Surrogate-model predictions

[surrogate HSE06 hybrid DFT] monoclinic hafnium(IV) oxide in P21/c, interstitial Na atom adjacent to an Al dopant on a Hf site: binding energy for (Al_{Hf}–Na_{i})^× formed from Al_{Hf}′ + Na_{i}^• (> 0 is attractive) = 1.06 eV